Machine-learning estimates, not calculations

- TiO2 in I41/amd, P on the O site paired with a O vacancy, q = +1, anatase: estimated HSE06 rate-limiting migration barrier 2.14 eV
- rutile GeO2 in P42/mnm, substitutional P on the Ge site and Mo on the Ge sublattice on neighbouring sites: estimated HSE06 binding energy for Mo_Ge(0) + P_Ge(+1) + e⁻ → Mo_Ge–P_Ge(0) 0.69 eV
- zircon, ZrSiO4, N on O's site next to Re on Si's site: ML-HSE06 binding energy for all-neutral constituents 2.92 eV
- 2H-MoS2 in P63/mmc, substitutional As on the S sublattice next to Ti substituting for Mo: ML-estimated HSE06 E_B (neutral) 0.43 eV
- α-Al2O3, substitutional Ge on the Al site paired with the B-on-Al substitution at nearest-neighbour distance: ML-predicted HSE06 (remark: shallow levels aren't counted) E(+2/+1) − E_VBM 0.41 eV
- hexagonal La2O3 in P-3m1, substitutional Ta on the La sublattice beside In substituting for La: ML-estimated HSE06 stabilization energy of the pair in In_La(0) + Ta_La(+2) → In_La–Ta_La(+2) 0.38 eV
- 4H-SiC in P63mc, nearest-neighbor pair of an O_i interstitial and a Be_i interstitial: ML-HSE06 complex binding energy with E_F at mid-gap 1.47 eV
- wurtzite AlN, Ge on Al's site next to P on Al's site: estimated HSE06 binding energy of the complex formed via Ge_Al(-1) + P_Al(-2) → Ge_Al–P_Al(-3) 0.51 eV
- monoclinic ZrO2 in P21/c, N on the O sublattice directly beside one N atom in an interstitial position: surrogate HSE06 E_B (neutral) 2.35 eV
- α-quartz SiO2, Be_Si-C_i complex: surrogate HSE06 binding energy of the complex formed via Be_Si(-1) + C_i(+1) → Be_Si–C_i(0) 4.69 eV
- HfZrO4 in Pc, Mn_Zr substitution beside magnesium on the zirconium site, an ordered alloy: ML-HSE06 (remark: shallow levels aren't counted) +2/+1 thermodynamic level below the CBM 5.04 eV
- c-In2O3, Ga_In-Si_O pair: ML-HSE06 energy released by the reaction Ga_In(0) + Si_O(0) → Ga_In–Si_O(0) 0.93 eV
- β-Ga2O3 in C2/m, complex of the Ge-on-Ga substitution and C at a site normally held by O at nearest-neighbour separation: ML-HSE06 (remark: shallow levels aren't counted) 0/-1 level, VBM-referenced 3.26 eV
- bixbyite Sc2O3, nearest-neighbor pair of niobium in place of one scandium atom and magnesium on the scandium site: estimated HSE06 (remark: shallow levels aren't counted) energy of the +2/+1 transition above the valence band top 0.24 eV
- zinc-blende GaP, Be-on-Ga substitution as a nearest neighbour of F on the P sublattice: surrogate HSE06 complex binding energy, Be_Ga(-1) + F_P(+2) → Be_Ga–F_P(+1) 1.33 eV
- YOF in R-3m, interstitial S [+2], rhombohedral: ML-r2SCAN rate-limiting migration barrier 1.51 eV
- Si, Br substituting Si and migrating via a Si vacancy in charge state +1, diamond-cubic: surrogate r2SCAN hopping barrier for long-range diffusion 1.98 eV
- Ge, diffusing Ta interstitials carrying total charge +3, diamond-cubic: surrogate r2SCAN energy barrier for diffusion (excluding formation) 1.42 eV
- polar orthorhombic HfO2, silver substituting for hafnium paired with a Hf_i interstitial: surrogate HSE06 charge-conserving binding energy for Ag_Hf(-3) + Hf_i(+1) → Ag_Hf–Hf_i(-2) 1.67 eV
- ordered crystalline InGaZnO₄, interstitial vanadium diffusion, q=+1: ML-predicted r2SCAN migration barrier 0.91 eV
- Si2N2O in Cmc21, vacancy-mediated sulfur diffusion, orthorhombic, on N's site, paired with a vacancy of N, charge 0: surrogate r2SCAN migration enthalpy 4.71 eV
- ceria (CeO2) in Fm-3m, P_O-Y_Ce pair: estimated HSE06 (remark: shallow levels aren't counted) position of the +4/+2 level above the VBM 1.85 eV
- CaF2 in Fm-3m, B_Ca-C_Ca pair: estimated HSE06 (remark: shallow levels aren't counted) (-3/-4) level measured from the valence band maximum 8.67 eV
- cuprite Cu2O, 1NN complex of Be occupying one Cu site with a vacancy left by a missing O atom: ML-HSE06 binding energy (positive if they attract) (Fermi level at the valence band's top) 0.07 eV
- zinc-blende BAs, Mo_B-Sr_B pair: ML-predicted HSE06 equilibrium binding energy at the conduction band's bottom 0.23 eV
- bcc Nb, La_Nb bound to a nearest-neighbour Nb vacancy: surrogate r2SCAN migration energy 1.32 eV
- h-BN, Mg_B-Ti_B pair: ML-estimated HSE06 (remark: shallow levels aren't counted) ε(-1/-2) referenced to the valence band edge 5.33 eV
- wurtzite GaN, O occupying one N site next to Ta at a site normally held by Ga: ML-HSE06 (remark: shallow levels aren't counted) charge transition level (+2/+1) below the conduction band minimum 1.01 eV
- zinc-blende GaSb, interstitial Mo with charge 0: ML-r2SCAN energy barrier for diffusion (excluding formation) 0.98 eV
- wurtzite ZnO in P63mc, Y on Zn's site next to a vacancy of Zn: ML-HSE06 binding energy with the Fermi level at the valence band's top 0.2 eV
- zinc-blende ZnTe, complex of Na replacing a Zn atom and a H_i interstitial: ML-estimated HSE06 binding energy (positive if they attract) (between neutral defects) 2.97 eV
- CuAu-type InGaAs2, complex of an Al_Ga substitution and Zr substituting for Ga, an ordered alloy: ML-predicted HSE06 binding energy with pair and constituents neutral -0.02 eV